KLiCoSi₂O₆ (space group P1) by ML-r²SCAN+U and HSE06 → static k value 6.07
AgCrFe4O8 (space group C2/m) by ML-r²SCAN+U and HSE06 → static k value 14.4
HfPN₃ (space group C2/c) by ML-r2SCAN → static k value 19.0
CuMgCdInSe4 (space group I-4) by ML-r²SCAN and r²SCAN+rVV10 → static k value 10.0
Ba₃Na₄Zr₂Po₃Ge₃O₂₁ (space group R-3c) by ML-r2SCAN → static k value 21.6
BiNO₃ (space group R-3m) by ML-r²SCAN and r²SCAN+rVV10 → static k value 39.3
Ra₂ZrSe₄ (space group I4/mmm) by ML-r²SCAN+rVV10 and HSE06 → static k value 36.2
Gd3NCl6 (space group P-1) by ML-r²SCAN and HSE06 → static k value 10.6